crystal & space group & system & method & remark & result \\
\hline
Al$_{25.6}$B$_{15.1}$O$_{55.7}$N$_{3.6}$ glass & - & - & ML-r2SCAN+rVV10 & a learned potential made the glass & gravimetric density 2.75 g/cm3 \\
Fe & I$\bar{4}$3m & dilute solid solution of lanthanum & ML-DFT (r2SCAN) & - & solution enthalpy referenced to the pure solute element 3.47 eV \\
Pt1 S2 & P$\bar{3}$m1 & substitutional arsenic on the sulfur site & ML-r2SCAN+rVV10 with HSE06 band edges & further charges may be stable & trap level E$_{t}$ − E$_{v}$ (0/-1) 0.18 eV \\
interface of Si$_{0.4375}$Ge$_{0.4375}$Sn$_{0.125}$ with Si, strained to Si$_{0.84375}$Ge$_{0.15625}$ (001) & - & - & ML-HSE06 + SOC & this method failed a lab check & VBM of Si$_{0.4375}$Ge$_{0.4375}$Sn$_{0.125}$ relative to Si 0.82 eV \\